Estimated by a model fitted to DFT

Ir(111)/N-terminated tungsten carbide-structured TaN(10−12) interface | estimated r2SCAN+rVV10 (remark: this method has passed no lab check, and failed one on pairs that react) | interfacial cleavage energy: 2.84 J m⁻²
Pt(111) on a ZrOS(110) substrate | estimated r2SCAN+rVV10 (remark: this method failed a lab check: work of separation) | work of separation (WoS): 1.82 J m⁻²
ZrN(100) on an YNiSb(100) substrate | estimated r2SCAN+rVV10 (remark: this method failed a lab check: work of separation) | work of separation (WoS): 2.06 J m⁻²
FeGa3(001) on a BaZrO3(100) substrate | estimated r2SCAN+rVV10 | work of separation (WoS): 1.32 J m⁻²
Zr3AlN(010) on a PtSb(10-10) substrate | estimated r2SCAN+rVV10 | work of separation (WoS): 3.44 J m⁻²
cubic C(100) on a KTaO3(100) substrate | estimated r2SCAN+rVV10 | work of separation (WoS): 0.99 J m⁻²
P6422 TaSi2(10-10) on P-6m2 ZrTe(11-20) | estimated r2SCAN+rVV10 | work of separation (WoS): 2.39 J m⁻²
Hf3Al3C5(0001) on a SrMg2N2(0001) substrate | estimated r2SCAN+rVV10 (remark: this method failed a lab check: work of separation) | work of separation (WoS): 1.3 J m⁻²
Sr3SnO(100) on a rhombohedral Ga2O3(01-12) substrate | estimated r2SCAN+rVV10 (remark: this method failed a lab check: work of separation) | work of separation (WoS): 2.42 J m⁻²
P4/nmm TaMoN(001) on P6/mmm VB2(10-12) | estimated r2SCAN+rVV10 | work of separation (WoS): 3.37 J m⁻²
P63/mmc C(0001) on Fddd Ag2SO4(001) | estimated r2SCAN+rVV10 (remark: this method failed a lab check: work of separation) | work of separation (WoS): 0.37 J m⁻²
ZrSi(001) on a K(111) substrate | estimated r2SCAN+rVV10 | work of separation (WoS): 0.72 J m⁻²
YPt2(111) on a CoSn2(100) substrate | estimated r2SCAN+rVV10 | work of separation (WoS): 2.53 J m⁻²
Nb(100) on a Ni3B(001) substrate | estimated r2SCAN+rVV10 | work of separation (WoS): 5.19 J m⁻²
CoPt(100) on a CaCd2Sb2(01-11) substrate | estimated r2SCAN+rVV10 (remark: this method failed a lab check: work of separation) | work of separation (WoS): 2.45 J m⁻²
Be(0001)/Pd-terminated PdCoO2(0001) interface | estimated r2SCAN+rVV10 (remark: this method has passed no lab check, and failed one on pairs that react) | interfacial cleavage energy: 5.49 J m⁻²